Estimates, from a fitted model

# ML-estimated band gap [eV]; ML-estimated elastic modulus [GPa]; ML-estimated Debye temperature θ_D [K]; ML-estimated formation enthalpy [eV atom⁻¹]; ML-estimated high-frequency dielectric constant
CdRh<sub>2</sub>S<sub>4</sub>: 1.31 100 283 -0.61 9.8
Mg0.69Ni0.31O: 4.40 280 796 -2.52 3.46
RbGdZnS3: 3.62 49 231 -1.76 4.78
WS0.77Se1.23: 1.80 90 239 -0.74 11.9
Cs0.99Ag0.01LaZnSe3: 2.76 34 165 -1.65 4.93
CdCoB<sub>5</sub>O<sub>10</sub>: 3.80 230 717 -2.36 3.10
Ag3Co2TaO6: 2.06 110 293 -1.43 5.5
CdSe0.94As0.06: 1.62 43 185 -0.69 6.5